Calculated results with some random noise added

Crystal & Symmetry & System & Functional & Remark & Result \\
\hline
C & Fd-3m & Al on C's site next to O on C's site & approximate HSE06 & - & neutral binding energy 5.74 eV \\
wurtzite GaN & P63mc & single Cd atom replacing Ga next to Zn at a site normally held by Ga & approximate HSE06 & - & pair binding energy (Cd_Ga(0) + Zn_Ga(0) → Cd_Ga–Zn_Ga(0)) -0.05 eV \\
diamond cubic Si & - & Pt on Si's site next to interstitial Li & approximate HSE06 & - & binding energy in the neutral charge state 1.06 eV \\
zinc-blende SiGe & - & F interstitial immediately neighbouring B substituting for Si, an ordered alloy & approximate HSE06 & B_Si–F_i can rearrange into a lower defect; B_Si(-1) can rearrange into a lower defect; F_i can rearrange into a lower defect & association energy for B_Si(-1) + F_i(-1) → B_Si–F_i(-2) -0.27 eV \\
bixbyite In2O3 & - & 1NN complex of the Sn_In substitutional defect with the Mo_In substitutional defect & approximate HSE06 & - & pair binding energy (Mo_In(+2) + Sn_In(+1) → Mo_In–Sn_In(+3)) -0.88 eV \\
zincite (ZnO) & - & Cl substituting for O and a vacancy left by a missing O atom on neighbouring sites & approximate HSE06 & - & neutral complex dissociation energy -0.23 eV \\
4H-SiC & - & substitutional S on the C site next to a single B atom replacing C & approximate HSE06 & - & binding energy (positive if they attract) (B_C(-1) + S_C(+1) → B_C–S_C(0)) 0.68 eV \\
cubic BN & - & Ge_int in charge state +2 & approximate r2SCAN & - & long-range migration barrier (in all three dimensions) 4.57 eV \\
monoclinic HfO2 & - & yttrium replacing a hafnium atom paired with a missing oxygen atom & approximate HSE06 & - & -1/-2 ionization level above the VBM 5.52 eV \\
β-Si3N4 & P63/m & Al_Si substitutional defect next to substitutional B on the Si site & approximate HSE06 & - & complex binding energy for total charge -1 0.17 eV \\
CuAu-I ordered InGaAs2 & P-4m2 & C_As-C_As complex, an ordered alloy & approximate HSE06 & - & transition level above valence band (+2/-2) 0.06 eV \\
α-quartz SiO2 & P3221 & N in place of one O atom beside Ge at a Si site & approximate HSE06 & - & transition level above valence band (+1/0) 1.79 eV \\
GaSb & F-43m & P on interstitial sites carrying total charge +1, zinc-blende & approximate HSE06 & - & kinetic barrier to long-range diffusion (in all three dimensions) 0.89 eV \\
BAs & F-43m & interstitial titanium diffusion, zinc-blende, charge +1, unpaired electrons: 3 & approximate r2SCAN & If the spin changes on the way, to 1 unpaired electrons, the barrier in r2SCAN could be as low as 2.75 eV; If the spin changes on the way, to 1 unpaired electrons, the barrier in HSE06 could be as low as 2.76 eV & migration barrier (in all three dimensions) 3.58 eV \\
zinc-blende InP & - & substitutional beryllium on the indium sublattice next to phosphorus on the indium site & approximate HSE06 & - & position of the 0/-1 level above the VBM 1.1 eV \\
β-Ga2O3 & - & substitutional Hf on the Ga site and O at an interstitial site on neighbouring sites & approximate HSE06 & - & binding energy of the neutral pair 1.51 eV \\
hafnon, HfSiO4 & - & Y at a site normally held by Hf as a nearest neighbour of the La-on-Hf substitution & approximate HSE06 & - & -1/-2 charge-state transition energy above the VBM 1 eV \\
Hf0.5Zr0.5O2 in hafnia's polar orthorhombic form, with Hf and Zr in alternate (001) planes & - & nearest-neighbour pair of Mg on the Hf sublattice and the Mg-on-Hf substitution & approximate HSE06 & the host may rearrange around Mg_Hf–Mg_Hf(0); the host may rearrange around Mg_Hf(0) & binding energy (positive if they attract) (between neutral defects) 1.74 eV \\
cuprite Cu2O & - & nearest-neighbor pair of interstitial H and a Mg atom occupying a Cu site & approximate HSE06 & the host may rearrange around Mg_Cu–H_i(0) & binding energy, neutral complex from neutral partners 2.55 eV \\
monoclinic ZrO2 & P21/c & C on O's site & approximate HSE06 & C_O(+6) may not be converged; the host may rearrange around C_O(+4) & +6/+4 ionization level above the VBM 2.05 eV \\
bixbyite Sc2O3 & - & -4 state of Be on Sc moving with a neighbouring V_Sc & approximate HSE06 & The guest and the vacancy have formal charges of one sign, so they may repel, and be kept together only by the definition & activation energy for migration (in all three dimensions) 2.05 eV \\
B1 MgO & - & Na on Mg's site next to a vacancy of Mg & approximate HSE06 & - & fixed-charge binding energy for Na_Mg(0) + v_Mg(+1) → Na_Mg–v_Mg(+1) 0.82 eV \\
α-Al2O3 & R-3c & N on O's site & approximate HSE06 & - & transition level above valence band (+3/+2) 0.77 eV \\
zinc-blende CdTe & - & complex of a Cl_Te substitution and chlorine at a tellurium site & approximate HSE06 & - & binding energy (Fermi level at mid-gap) 0.13 eV \\